Surrogate-model predictions:

When HoTl(110) (Pm-3m) deposited on Al2O3(01-12) (R-3c) is calculated with ML-r2SCAN+rVV10 with HSE06 band edges (remark: this method failed a lab check; 4f levels left out), the n-type SBH is 3.09 eV.